Machine-learning estimates, not calculations

estimated r²SCAN+rVV10 gives R-3m Ba3V2O8(0001) on a R-3c AlF3(01-12) substrate a work of separation of 0.31 J/m².

estimated r²SCAN+rVV10 predicts that P6422 TaSi2(0001) on a Fm-3m Pt(111) substrate has a work of separation of 5.43 J/m².

estimated r²SCAN+rVV10 gives Os(0001) on Hf-ended SrHfO3(010) (orthorhombic perovskite structure) (remark: this method failed a lab check: a work of adhesion's change between two substrates) a work of separation of 1.65 J/m².

estimated r²SCAN+rVV10 gives P63/mmc La(0001) on a P63/m Nb3Se4(10-10) substrate a work of separation of 1.78 J/m².

estimated r²SCAN+rVV10 gives the In(101)/Co-terminated CoSi(111) (FeSi structure) interface (remark: this method has passed no lab check, and failed one on pairs that react) a work of separation of 2 J/m².

estimated r²SCAN+rVV10 gives Pm-3m TaIr3(111) on a P6/mmm SrAg5(0001) substrate a work of separation of 3.15 J/m².

estimated r²SCAN+rVV10 predicts that Pbam Y4C5(110) on P4/mmm NbRu(110) has a work of separation of 3.14 J/m².

estimated r²SCAN+rVV10 gives the Ti(0001)/NiSi(210) (MnP structure) interface (remark: this method has passed no lab check, and failed one on pairs that react) a work of separation of 4.38 J/m².

estimated r²SCAN+rVV10 predicts that I4/mmm Ba2SnO4(001) on a Pm-3m RbAu(110) substrate has a work of separation of 0.43 J/m².

estimated r²SCAN+rVV10 gives P63/mmc Hf(0001) on a Pna21 BeSiN2(100) substrate (remark: this method failed a lab check: work of separation) a work of separation of 3.45 J/m².

estimated r²SCAN+rVV10 predicts that Pm-3m TiIr3(110) on a P6422 TaSi2(10-10) substrate has a work of separation of 5.97 J/m².

estimated r²SCAN+rVV10 predicts that Fm-3m Th(111) on Pm-3m YbHg(100) has a work of separation of 2.11 J/m².